Estimates for ideal, clean interfaces

We ran ML-r2SCAN+rVV10 on V₆Si₅(010) on a niobium arsenide (001) substrate and found that its ideal work of separation (W_sep) is 4.51 J m⁻².
We ran ML-r2SCAN+rVV10 on Pm-3m BaNbO3(100) on I41/amd HfSiO4(110) (remark: this method failed a lab check: work of separation) and found that its ideal work of separation (W_sep) is 1.14 J m⁻².
We ran ML-r2SCAN+rVV10 on Ti₂AlC(0001) on an osmium(101̄0) substrate and found that its ideal work of separation (W_sep) is 5.88 J m⁻².
We ran ML-r2SCAN+rVV10 on P4/mmm Sr2Nb5O9(001) on P43212 Cu2S(101) (remark: this method failed a lab check: work of separation) and found that its ideal work of separation (W_sep) is 1.37 J m⁻².